Machine-learning estimates, not calculations

{"compound": "θ-Al2O3", "system": "interstitial H paired with a Na interstitial", "method": "ML-HSE06", "binding energy of the pair in charge state 0 [eV]": 0.93}
{"compound": "litharge-type SnO", "system": "complex of substitutional K on the Sn sublattice and substitutional S on the O sublattice", "method": "surrogate HSE06", "reaction energy gain for K_Sn(-1) + S_O(0) + h⁺ → K_Sn–S_O(0) [eV]": 0.28}
{"compound": "2H-AlN", "system": "Ge on Al's site next to Nb on Al's site", "method": "ML-estimated HSE06", "reaction energy gain for Ge_Al(+1) + Nb_Al(+2) → Ge_Al–Nb_Al(+3) [eV]": -1.05}
{"compound": "ZB InP", "system": "nearest-neighbour configuration of I substituting for P and As at a site normally held by In", "method": "ML-predicted HSE06", "pair binding energy at total charge +2 [eV]": 0.86}
{"compound": "HfO2", "space_group": "Pca21", "system": "complex of molybdenum replacing a hafnium atom and zirconium replacing a hafnium atom", "method": "ML-estimated HSE06", "binding energy (positive if they attract) (Mo_Hf(-5) + Zr_Hf(-1) → Mo_Hf–Zr_Hf(-6)) [eV]": -0.19}
{"compound": "hexagonal La2O3", "system": "complex of carbon replacing a lanthanum atom and a Li_i interstitial", "method": "ML-estimated HSE06", "energy lowering upon pairing, C_La(-5) + Li_i(0) → C_La–Li_i(-5) [eV]": 1.82}
{"compound": "wurtzite GaN", "space_group": "P63mc", "system": "one Na atom in an interstitial position directly beside Mn substituting for Ga", "method": "surrogate HSE06", "binding energy of the neutral pair [eV]": 2.27}
{"compound": "SiGe, ordered as zinc blende (the real alloy is random)", "system": "nearest-neighbor pair of a Li interstitial and substitutional Ga on the Si sublattice", "method": "ML-estimated HSE06", "charge-conserving binding energy for Ga_Si(-1) + Li_i(+1) → Ga_Si–Li_i(0) [eV]": 0.43}
{"compound": "beta-Si3N4", "space_group": "P63/m", "system": "Al at a site normally held by Si and one Ga atom in place of a host Si atom side by side", "method": "ML-predicted HSE06", "complex binding energy, Al_Si(-1) + Ga_Si(-1) → Al_Si–Ga_Si(-2) [eV]": -0.74}
{"compound": "ZrSiO4", "space_group": "I41/amd", "system": "Ti substituting for Si beside Cd in place of one Zr atom", "method": "ML-predicted HSE06", "binding energy (positive if they attract) (between neutral defects) [eV]": 0.36}
{"compound": "In2O3", "space_group": "Ia-3", "system": "vacancy-mediated C_In (V_In partner) in the -2 charge state, bixbyite", "method": "ML-predicted r2SCAN", "migration barrier [eV]": 2.68}
{"compound": "silicon", "system": "Ag atom occupying a Si site next to a C interstitial", "method": "surrogate HSE06", "binding energy (positive if they attract) (Ag_Si(-1) + C_i(0) → Ag_Si–C_i(-1)) [eV]": 1.6}
{"compound": "3C-SiC", "system": "Ag replacing a Si atom next to a N_i interstitial", "method": "ML-HSE06", "neutral complex dissociation energy [eV]": 2.09}
{"compound": "monoclinic ZrO2", "system": "Mg_Zr-Nb_Zr pair", "method": "ML-HSE06", "binding energy of the complex formed via Mg_Zr(0) + Nb_Zr(+1) → Mg_Zr–Nb_Zr(+1) [eV]": 0.18}
{"compound": "zinc-blende ZnSe", "space_group": "F-43m", "system": "Be_Zn-S_Se pair", "method": "surrogate HSE06", "equilibrium binding energy at mid-gap [eV]": 0.06}
{"compound": "wurtzite ZnO", "system": "Cl on O's site next to interstitial Mn", "method": "ML-HSE06", "binding energy for E_F pinned at the valence band's top [eV]": -1.84}
{"compound": "C", "space_group": "Fd-3m", "system": "As_C-Pd_C complex", "method": "ML-predicted HSE06", "complex binding energy, As_C(+1) + Pd_C(-1) → As_C–Pd_C(0) [eV]": 1.74}
{"compound": "HfZrO4", "space_group": "Pc", "system": "Mn atom at an interstitial site beside Si on the Zr site, an ordered alloy", "method": "ML-estimated HSE06", "remark": "shallow levels aren't counted", "transition level above valence band (+4/+3) [eV]": 1.68}
{"compound": "cubic GaAs", "system": "Sb_Ga-V_Ga complex", "method": "surrogate HSE06", "remark": "shallow levels aren't counted", "0/-1 level relative to the VBM [eV]": 0.28}
{"compound": "GeO2", "space_group": "P42/mnm", "system": "S migration by the interstitial mechanism, rutile, charge +2", "method": "ML-HSE06", "migration barrier [eV]": 1.5}
{"compound": "α-quartz SiO2", "system": "one K atom in an interstitial position adjacent to Nb on the Si sublattice", "method": "ML-predicted HSE06", "neutral-state association energy [eV]": 3.09}
{"compound": "ZnS", "space_group": "F-43m", "system": "W in interstitial configuration in charge state 0, zinc-blende", "method": "surrogate HSE06", "long-range migration barrier [eV]": 1.25}
{"compound": "crystalline InGaZnO4, with Ga and Zn ordered in rows", "system": "complex of Lu on the Zn sublattice and the O interstitial at nearest-neighbour separation", "method": "surrogate HSE06", "charge-conserving binding energy for Lu_Zn(+1) + O_i(0) → Lu_Zn–O_i(+1) [eV]": 0.28}
{"compound": "bulk hexagonal BN", "system": "one Cl atom in place of a host N atom as a nearest neighbour of substitutional Cl on the N site", "method": "ML-HSE06", "remark": "shallow levels aren't counted", "ε(+1/0) measured down from the conduction band edge [eV]": 1.84}
{"compound": "bixbyite Y2O3", "system": "N on O's site next to interstitial N", "method": "ML-estimated HSE06", "remark": "shallow levels aren't counted", "position of the -2/-3 level above the VBM [eV]": 4.56}
{"compound": "monoclinic Ga2O3", "system": "Ga_i interstitial beside a germanium atom occupying a gallium site", "method": "ML-HSE06", "remark": "shallow levels aren't counted", "transition level above valence band (+4/+2) [eV]": 3.11}